MgZr2N3 in #164 was studied in ML-r2SCAN, where its bulk modulus B equals 214 GPa.
Within ML-r2SCAN+rVV10 with HSE06 band edges, the silver molybdate (110)/yttrium fluoride (010) heterointerface is found to have a valence band offset E_v(film) − E_v(substrate) of 3.74 eV.
Within ML-r2SCAN with HSE06's shift, amorphous zirconium titanium hafnium magnesium oxide (Ti/(Zr+Ti+Hf+Mg) = 0.35, Hf/(Zr+Ti+Hf+Mg) = 0.15, Mg/(Zr+Ti+Hf+Mg) = 0.08) (remark: a learned potential made the glass; this method failed a lab check) is found to have an estimated Tauc gap of 4.34 eV.
scandium dodecaboride on a 6H-SiC(0001) substrate was studied in ML-r2SCAN with HSE06 band edges (remark: this method failed a lab check), where its electron injection barrier equals 0.81 eV.
Within ML-r2SCAN+rVV10 with HSE06 band edges, single-layer MoSSe (Se side down) on a Ta2Se electrode (remark: this method failed a lab check) is found to have an electron injection barrier of 0.41 eV.
Within ML-r2SCAN, Gd and In on each other's sites in GdInS3 in P63cm (charge: 0) is found to have a site-exchange energy for two neighboring atoms of 1.17 eV.
Rb2ZrSi2O7 in P21/c was studied in ML-r2SCAN, where its hole eff. mass equals 5.1 m_0.
Within ML-r2SCAN, the Ag3Tl/zirconia interface (remark: a learned potential made the glass) is found to have an ideal work of separation with unrelaxed surfaces of 0.39 J m-2.
Hf2Pd3Ge3 in #62 was studied in ML-PBEsol, where its bulk modulus B equals 167 GPa.
H at an interstitial site in WMoSe2S2 in #187 was studied in ML-r2SCAN+rVV10 with HSE06 band edges (remark: further charges may be stable), where its (+/0) donor level above the valence band equals 1.12 eV.
Ti2IrSn in I4/mmm was studied in ML-r2SCAN, where its shear modulus of elasticity equals 63 GPa.
copper(111) on top of magnesium oxide (001) was studied in ML-r2SCAN+rVV10 with HSE06 band edges, where its electron injection barrier equals 3.74 eV.
Within ML-r2SCAN+rVV10 with HSE06 band edges, single-layer lead iodide on a zirconium silicon selenide electrode (remark: this method failed a lab check) is found to have an electron injection barrier of 0.70 eV.
Within ML-r2SCAN, Zr3In2SnRu in #25 is found to have a plasma frequency ω_p of 2.71 eV.
Nb3Os on a silicon(110) substrate, with Zn segregation was studied in ML-r2SCAN with HSE06 band edges (remark: this method failed a lab check), where its electron injection barrier equals 0.43 eV.
the β-(InxGa1−x)2O3 (x = 0.25)/β-AlInxGa1−xO3 (x = 0.5) interface grown on β-Al1.25Ga0.75O3(010) was studied in an ML model of a dielectric-dependent hybrid + SOC (remark: this method failed a lab check), where its conduction band offset E_c(second layer) − E_c(first layer) equals 0.55 eV.
Within ML-r2SCAN, quasi-harmonic to first order, MoCuSi in P4/nmm is found to have an average linear CTE at room temperature (r2SCAN) of 9.0 ppm/K.
the LaAlxLu1−xO3 (x = 0.5)/KxNa1−xNbO3 (x = 0.5) interface grown on Ba0.5Ca0.5TiO3(001) was studied in an ML model of a dielectric-dependent hybrid + SOC (remark: this method failed a lab check), where its valence band offset E_v(first layer) − E_v(second layer) equals 0.22 eV.
The (0001) surface of Mo2C in P63/mmc was studied in ML-r2SCAN+rVV10, where its work function Φ equals 4.96 eV.
Within ML-r2SCAN and HSE06, Sr2Y2Se5 in C2/m is found to have an ε_s of 12.4.
Within ML-r2SCAN, ScZr2Ge2 in #127 is found to have a direction-averaged coefficient of linear thermal expansion (CLTE) at room temperature of 8.8 ppm/K.
The (110) surface of Sc2Ru4SnIr in I41/amd was studied in ML-r2SCAN+rVV10, where its surface energy σ equals 2.37 J m-2.
Within ML-r2SCAN, GdYSiNiO6 in I-42d (remark: without LO-TO splitting) is found to have a highest optical phonon frequency at Γ of 889 cm-1.
U2Ti5SiO18 in R-3 (at 300 K) was studied in ML-r2SCAN+U, where its isotopically pure lattice thermal conductivity equals 2.87 W m⁻¹ K⁻¹.
a stack with a mixed oxide of cerium (75%) and thallium (25%) between amorphous SiO2 and amorphous HfO2 was studied in ML-r2SCAN (remark: a learned potential made the glass; this method failed a lab check; the HfO2 is largely crystalline), where its ΔV_th equals -0.573 V.
Within ML-r2SCAN, Na6UO6 in #148 is found to have a hole eff. mass of 8.8 m_0.
Within ML-r2SCAN+rVV10, Sn(SO4)F2 in #85 is found to have an estimated electronic band gap of 4.22 eV.
amorphous Fe-B-Nb (33 at.% B and 11 at.% Nb, balance Fe) was studied in ML-r2SCAN (remark: a learned potential made the glass), where its formation energy relative to the pure elements equals -0.06 eV per atom.
monolayer ZrNCl on Fe(100) was studied in ML-r2SCAN+rVV10, where its work of separation without relaxation equals 0.69 J m-2.
Within ML-r2SCAN+rVV10, Be3ZnGa2Sb2N8 in #82 is found to have a CBM effective mass of 0.269 m_0.
YSc3(BO3)4 in #2 was studied in ML-HSE06, on the structure from r2SCANh, where its electronic contribution to the relative permittivity at the HSE06 level equals 3.34.
Sr3CuAu4S4 in P-3m1 was studied in ML-r2SCAN+rVV10 (remark: without LO-TO splitting), where its highest optical phonon frequency at Γ equals 330 cm-1.